Estimated by a model fitted to DFT

estimated r2SCAN+rVV10 predicts that a Ni2Ge(101)/ThCl4(101) junction (remark: this method failed a lab check: work of separation) has a work of separation of 0.37 J m⁻².

estimated r2SCAN+rVV10 predicts that a MoP(0001)/AlAsO4(0001) junction (remark: this method failed a lab check: work of separation) has a work of separation of 2.69 J m⁻².

estimated r2SCAN+rVV10 gives I4/mcm CoSn2(100) on P63/mmc Nb2GaC(0001) a work of separation of 3.06 J m⁻².

estimated r2SCAN+rVV10 gives a PtSi(011)/YAg(111) junction a work of separation of 2.96 J m⁻².

estimated r2SCAN+rVV10 predicts that a Ta5Ge3(110)/KAgO(110) junction (remark: this method failed a lab check: work of separation) has a work of separation of 2.61 J m⁻².

estimated r2SCAN+rVV10 predicts that a WSi2(001)/Ca3BiN(100) junction (remark: this method failed a lab check: work of separation) has a work of separation of 1.88 J m⁻².

estimated r2SCAN+rVV10 predicts that a GdAlO3(100)/BiAlO3(11-20) junction has a work of separation of 3.31 J m⁻².

estimated r2SCAN+rVV10 predicts that a FeNi3(111)/SrZn2As2(0001) junction (remark: this method failed a lab check: work of separation) has a work of separation of 2.15 J m⁻².

estimated r2SCAN+rVV10 predicts that a PtSn(10-11)/Ti3InN(100) junction has a work of separation of 3.21 J m⁻².

estimated r2SCAN+rVV10 gives a SrPd5(10-10)/YZn(110) junction a work of separation of 4.13 J m⁻².

estimated r2SCAN+rVV10 predicts that Re(0001) on N-ended TaN(0001) (tungsten carbide structure) (remark: this method has passed no lab check, and failed one on pairs that react) has a work of separation of 4.56 J m⁻².

estimated r2SCAN+rVV10 gives a Ga2Te5(101)/La2O2S(01-11) junction a work of separation of 0.36 J m⁻².

estimated r2SCAN+rVV10 predicts that a SrMg2Sb2(0001)/NaYS2(0001) junction has a work of separation of 0.52 J m⁻².

estimated r2SCAN+rVV10 predicts that Pm-3m CsBr(110) on R-3m KNdTe2(10-11) has a work of separation of 0.3 J m⁻².

estimated r2SCAN+rVV10 predicts that a Nb3Au(100)/Li2Se(111) junction (remark: this method failed a lab check: work of separation) has a work of separation of 1.2 J m⁻².

estimated r2SCAN+rVV10 predicts that a TiW(111) [bcc (111)]/Ir(111) junction has a work of separation of 5.48 J m⁻².